These calculated values have been blurred a little, so none is exact

Calculations on Br migration by the interstitial mechanism in Si (Fd-3m) (diamond-cubic, charge +1) with approximate r2SCAN (remark: The program warned of excitonic_instability at the lowest form or on the highest hop, so an electronic state may not be the lowest; At the highest saddle the closed shell isn't the lowest electronic state; If the spin changes on the way, to 2 unpaired electrons, the barrier in r2SCAN in the smaller cell could be as low as 1.60 eV) yield a migration barrier (in all three dimensions) of 1.56 eV. With approximate HSE06, we obtain for Sc at a site normally held by Hf next to the Si_Hf substitutional defect in HfZrO4 (Pc) (an ordered alloy) (remark: the host may rearrange around Sc_Hf–Si_Hf(+1)) a ε(+1/0) − E_V of 0.2 eV. With approximate HSE06, we obtain for one C atom in place of a host Ga atom and C occupying one Ga site side by side in wurtzite GaN (P63mc) a binding energy associated with C_Ga(+1) + C_Ga(+2) → C_Ga–C_Ga(+3) of 1.18 eV. With approximate HSE06, we obtain for a B dopant on a Si site paired with a vanadium dopant on a Si site in 4H-SiC a binding energy (positive if they attract) (Fermi level at mid-gap) of 0.36 eV. With approximate HSE06, we obtain for Y at a site normally held by Al and a single C atom replacing Al side by side in α-Al2O3 a pair binding energy (C_Al(+1) + Y_Al(0) → C_Al–Y_Al(+1)) of 0.96 eV.